| formula | symmetry | case | theory | valence band maximum below the vacuum level [eV] |
|---|---|---|---|---|
| Bi5AuBa8(211) | I-4, no. 82 | from the bulk band edges | ML-r²SCAN | 3.12 |
| BeSiP2(211) | Pmc21, no. 26 | from the bulk band edges | ML-r²SCAN | 5.57 |
| NaSi3I8 | C2/m | (001) surface, from the bulk band edges | ML-HSE | 6.10 |
| C12H11N3O2 | P-1 | (001) surface, from the bulk band edges | ML-HSE | 5.86 |
| Be2GeO4(010) | Cmc21, no. 36 | from the bulk band edges | ML-r²SCAN | 7.84 |
| Re2O4Cl5(100) | P-1, no. 2 | from the bulk band edges | ML-r²SCAN | 7.13 |
| CrGaF6(10-14) | R-3, no. 148 | from the bulk band edges | ML-r2SCAN+U | 9.64 |
| Ti6Na2O13(100) | C2/m, no. 12 | from the bulk band edges | ML-r²SCAN | 6.77 |
| ZrBaO3(110) | C2/c, no. 15 | from the bulk band edges | ML-r²SCAN | 5.25 |
| InN(210) | F-43m, no. 216 | from the bulk band edges | ML-HSE | 5.50 |
| MgSrBa2Te4(111) | C2/c, no. 15 | from the bulk band edges | ML-HSE | 4.76 |
| K2PdO2 | Immm | (010) surface, from the bulk band edges | ML-HSE | 4.84 |
| CdMg2S3(010) | Fdd2, no. 43 | from the bulk band edges | ML-HSE | 7.12 |
| Zn5TeSe4 | R3m | (10-14) surface, from the bulk band edges | ML-r²SCAN | 5.16 |
| NbAl3O7(-112) | P-1, no. 2 | from the bulk band edges | ML-r²SCAN | 7.82 |
| B2 BaSe(111) | - | from the bulk band edges | ML-HSE | 4.27 |